Estimated by a model fitted to DFT

{"compound": "monoclinic hafnium dioxide", "system": "Mo–H defect pair (Mo_Hf–H_i)", "method": "surrogate HSE06", "remark": "shallow levels aren't counted", "trap level Et − Ev (+/0) [eV]": 3.89}
{"compound": "3C-carborundum", "space_group": "F-43m", "system": "Pt–Be defect pair (Pt_Si–Be_i)", "method": "ML-HSE06", "complex binding energy ((Pt_Si–Be_i)^0 formed from Pt_Si^2- + Be_i^2+, > 0 is attractive) [eV]": 3.14}